Machine-learning estimates, not calculations

Formula; Theory; Remark; Ideal work of separation [J/m²]
Pmmn TaNi3(010)/I41md NbAs(001) interface; ML-estimated r2SCAN+rVV10; -; 4.7
Pnnm NiSb2(010)/P41212 SiO2(001) interface; ML-estimated r2SCAN+rVV10; this method failed a lab check: work of separation; 1
P-62m Pt2Ge(10-10) on Pm-3m CsPbF3(100); ML-estimated r2SCAN+rVV10; this method failed a lab check: work of separation; 0.7
P21/c Pt5Se4(001)/Immm Ti3B4(001) interface; ML-estimated r2SCAN+rVV10; -; 2.9